(010) FrCuPuS₃ surface in Cmcm by ML-r2SCAN+rVV10 -> ionization energy 2.56 eV